Estimates, from a fitted model

Columns: ML-estimated thermal conductivity [W/(cm K)]; ML-estimated bulk modulus [GPa]; ML-estimated formation enthalpy [eV/atom]
SrGa2GeSe6 (R3): 0.0070 38 -0.97
CaSr2Sb2: 0.017 33 -1.15
CsTl2Sb: 0.0062 17 -0.28
Fe2Si2O7: 0.075 130 -2.46
Sb1.9Cr0.1Te3: 0.010 35 -0.13
Ni2O: 0.24 180 -0.62
As3Ru (Im-3): 0.10 130 -0.35
Sn0.82In0.18S: 0.0078 36 -0.51
V2Na3Se11: 0.009 20 -0.67
Cu3NbS3.11Se0.89: 0.030 44 -0.69
Cs5GeSb3: 0.0052 14 -0.52
GdBa4B3O10: 0.015 80 -3.20
AgCoTe2: 0.12 68 -0.17
CaBaGe: 0.011 32 -0.65
AuSrBaS3F: 0.008 44 -1.95
Zr0.98Y0.02O1.926: 0.060 180 -3.82